Compound	Functional	Remark	Work of interfacial separation [J m⁻²]
cubic LaH2(111) on a cubic GaAs(100) substrate	ML-r²SCAN+rVV10	this method failed a lab check	1.79
Pm-3m LaCd(110) on I-42d AgAlTe2(110)	ML-r²SCAN+rVV10	this method failed a lab check	1.48